# Machine-learning estimates (not first-principles results)

formula, space group, case, method, remark, result
Sr2Ru2O7, I41/acd, -, ML-r2SCAN, -, shear modulus 81 GPa
Cr on amorphous HfSiO4, -, -, ML-r2SCAN, a learned potential made the glass; this method failed a lab check, effective work function 4.20 eV
Co/CdZnTe₂(001) interface, -, -, ML-r2SCAN, -, interface energy 2.01 J/m²
monoclinic ThWO₇Te, "P2₁/c, No. 14", -, ML-r2SCAN, -, bulk modulus 76 GPa
monoclinic Sr₃IO₇, "Cm, No. 8", -, ML-r²SCAN+rVV10, -, energy of formation -2.00 eV/atom
junction between Ba₀.₅Ca₀.₅Zr₀.₂₅Sn₀.₇₅O₃ and AgTa₀.₂₅Sb₀.₇₅O₃ (substrate: GdScO₃(001)), -, -, an ML model of a dielectric-dependent hybrid + spin-orbit coupling, this method failed a lab check, hole barrier from the first layer into the second -1.09 eV
SrVO₃/diamond(111) interface, -, -, ML-r2SCAN, -, interface energy 2.41 J/m²
TiN(001)/LaGaO₃(100), -, -, ML-r²SCAN+rVV10, this method failed a lab check, work of separation 1.55 J/m²
orthorhombic BiBa₂PO₆, "Cmc2₁, No. 36", -, ML-r2SCAN, -, electronic permittivity 3.45
junction between BaTiO₃ and La₀.₅Y₀.₅ScO₃ (substrate: YScO₃(001)), -, -, an ML model of a dielectric-dependent hybrid + spin-orbit coupling, this method failed a lab check, electron barrier from the first layer into the second 2.88 eV
orthorhombic YSi₂O₅, "Pnma, No. 62", -, ML-r2SCAN, -, bulk modulus 88 GPa
cubic OsScRa₂O₆, "Fm3̄m, No. 225", "Sc diffusing interstitially, ion charge: 2, path: the easiest", ML-r²SCAN on a learned potential's paths, -, migration barrier 1.52 eV